## Y3IrAl3Ge2 (P-62m)
ML-DFT-r2SCAN results
reflectance (dip in reflectance): 45.3 %

## PdPtFe6 (P4/mmm)
ML-DFT-r2SCAN results
reflectance (dip in reflectance): 50.5 %